ML estimates for materials that may not exist (not first-principles results).

BrPtSr2 [P21/m] by ML-r2SCAN+rVV10 -> root-mean-square Fermi velocity 4.3 ×10⁵ m/s
NbSn2Ti3 [Cmmm] by ML-r2SCAN -> root-mean-square Fermi velocity 2.8 ×10⁵ m/s
CuFeNi14 [Amm2] by ML-r2SCAN -> root-mean-square Fermi velocity 3.5 ×10⁵ m/s
Si8VZn3 [Pm-3m] by ML-r2SCAN -> root-mean-square Fermi velocity 5.0 ×10⁵ m/s
Y2Bi3Te [Pmm2] by ML-r2SCAN+rVV10 -> root-mean-square Fermi velocity 8 ×10⁵ m/s
Cu2RhZr2 [I4/mmm] by ML-r2SCAN -> root-mean-square Fermi velocity 4.0 ×10⁵ m/s
NdNi2Si2 [I4/mmm] by ML-r2SCAN -> root-mean-square Fermi velocity 4.8 ×10⁵ m/s
SrNbV [P4/nmm] by ML-r2SCAN -> root-mean-square Fermi velocity 2.7 ×10⁵ m/s
B2GaPt5Sc2 [P2/m] by ML-r2SCAN -> root-mean-square Fermi velocity 4.6 ×10⁵ m/s
Y2ScRhGa3Ge2 [Amm2] by ML-r2SCAN -> root-mean-square Fermi velocity 4.7 ×10⁵ m/s
GeLaNi2 [Pmma] by ML-r2SCAN -> root-mean-square Fermi velocity 3.7 ×10⁵ m/s
Ag8Ga2Te [Immm] by ML-r2SCAN -> root-mean-square Fermi velocity 9 ×10⁵ m/s
Nb3B2As [P63/mmc] by ML-r2SCAN -> root-mean-square Fermi velocity 4.4 ×10⁵ m/s
YCu4B2Ir4Pt2 [Fddd] by ML-r2SCAN -> root-mean-square Fermi velocity 3.9 ×10⁵ m/s
Sc2PdAu [P4/mmm] by ML-r2SCAN -> root-mean-square Fermi velocity 6.6 ×10⁵ m/s
GaGe2Ti2 [C2/m] by ML-r2SCAN -> root-mean-square Fermi velocity 3.1 ×10⁵ m/s
Al2HfV9 [Pmmm] by ML-r2SCAN -> root-mean-square Fermi velocity 1.5 ×10⁵ m/s
Co6Nb5Zn [Cmmm] by ML-r2SCAN -> root-mean-square Fermi velocity 2.7 ×10⁵ m/s
Mo5SnV6 [Immm] by ML-r2SCAN -> root-mean-square Fermi velocity 3.3 ×10⁵ m/s
MgPtCuIn [F-43m] by ML-r2SCAN -> root-mean-square Fermi velocity 12 ×10⁵ m/s
NiPd3Sc2Si4 [P-4m2] by ML-r2SCAN -> root-mean-square Fermi velocity 5.5 ×10⁵ m/s
GaHo6Zn [P4/mmm] by ML-r2SCAN -> root-mean-square Fermi velocity 2.8 ×10⁵ m/s
BaLa7Pd2Pt4 [R-3c] by ML-r2SCAN -> root-mean-square Fermi velocity 3.1 ×10⁵ m/s
Co5Zn4 [C2/m] by ML-r2SCAN -> root-mean-square Fermi velocity 5.3 ×10⁵ m/s
Pd8NiAu2 [C2/m] by ML-r2SCAN -> root-mean-square Fermi velocity 3.7 ×10⁵ m/s
TiNi6Zn [P4/mmm] by ML-r2SCAN -> root-mean-square Fermi velocity 2.9 ×10⁵ m/s
Ga4Mg3Zn4 [F222] by ML-r2SCAN -> root-mean-square Fermi velocity 10 ×10⁵ m/s
MgSiZn [C2/m] by ML-r2SCAN -> root-mean-square Fermi velocity 8 ×10⁵ m/s
Al5MoSc2WY4 [Amm2] by ML-r2SCAN -> root-mean-square Fermi velocity 2.1 ×10⁵ m/s
Hf7Si [Pca21] by ML-r2SCAN -> root-mean-square Fermi velocity 2.3 ×10⁵ m/s
Ag4AlGa2La [R-3m] by ML-r2SCAN -> root-mean-square Fermi velocity 7.1 ×10⁵ m/s
InLaNiSn [Pmmm] by ML-r2SCAN -> root-mean-square Fermi velocity 5.8 ×10⁵ m/s